Within ML-HSE, triclinic Na$_{15}$H$_{13}$SeO$_{5}$ [P$\bar{1}$] is found to have an estimated band gap of 3.8 eV.

Within ML-HSE06+D3, monoclinic Er$_{3}$NdS$_{6}$ [P2$_{1}$/m] (remark: 4f levels left out) is found to have an estimated band gap of 1.8 eV.

trigonal MgLiNaSe$_{2}$ [P3m1] was studied in ML-HSE, where its estimated band gap equals 3.2 eV.

Within ML-HSE, monoclinic C$_{2}$H$_{3}$InO$_{5}$ [Cc] is found to have an estimated band gap of 6.1 eV.

orthorhombic Ru$_{8}$Ag$_{11}$LaBa$_{2}$O$_{32}$ [Cmmm] was studied in ML-HSE, where its estimated band gap equals 0.0 eV.

PbZn4SiTeO10 [Pnma] was studied in ML-HSE, where its estimated band gap equals 4.2 eV.

orthorhombic Ir$_{2}$NbScSb$_{2}$ [Pmn2$_{1}$] was studied in ML-GW (G0W0 from r²SCAN), where its estimated band gap equals 1.1 eV.

rhombohedral MgLuCPt$_{3}$ [R3m] was studied in ML-HSE, where its estimated band gap equals 0.0 eV.